This thesis concerns NaIn3Hg2Se7, which has an ML-estimated bandgap of 1.62 electron-volts.

This thesis concerns Ni₂PbF₆ (P3̄1m), which has an ML-estimated a lattice parameter of 5.069 ångströms.